Machine-learning estimates, not calculations

polar orthorhombic HfO2, C_Hf-Ni_i complex
functional: surrogate HSE06
charge-conserving binding energy for C_Hf(0) + Ni_i(+1) → C_Hf–Ni_i(+1): 1.86 eV